Output of a DFT surrogate for real and hypothetical materials (not calculations)

When the Si0.5625Ge0.3125Sn0.125–In0.5625Al0.4375As0.4375P0.5625 heterointerface, (001) orientation, at the in-plane lattice constant of In0.375Ga0.625As is calculated with ML-HSE06 + spin-orbit coupling (remark: this method failed a lab check), the conduction band step from the first layer to the second layer is 0.48 eV.

We ran ML-DFT-r2SCAN on non-crystalline Sc0.6La0.2N0.15Al0.05 (remark: a learned potential made the glass) and found that its formation energy per atom is -0.46 eV per atom.

We ran ML-DFT-r2SCAN on monoclinic Fe3Si9ThY2 (Pc, No. 7) and found that its resistivity ρ at 300 K is 93 μΩ-cm.

We ran ML-r2SCAN+rVV10 on 1L GeS contacted by Ir(111) and found that its unrelaxed interfacial cleavage energy is 2.16 J/m^2.